Surrogate-model predictions

{"compound": "P63/mmc Ti2AlC(0001) on P21/c Co2Al9(001)", "method": "estimated r²SCAN+rVV10", "work of separation (WoS) [J m-2]": 4.01}
{"compound": "tetragonal FePt(001)/cubic Si(100)", "method": "estimated r²SCAN+rVV10", "remark": "this method failed a lab check: work of separation", "work of separation (WoS) [J m-2]": 4.88}
{"compound": "cubic TiRu(110)/cubic Pd(100)", "method": "estimated r²SCAN+rVV10", "work of separation (WoS) [J m-2]": 4.95}
{"compound": "R-3m LiPb(11-20) on I4/mmm ZrH2(101)", "method": "estimated r²SCAN+rVV10", "work of separation (WoS) [J m-2]": 1.2}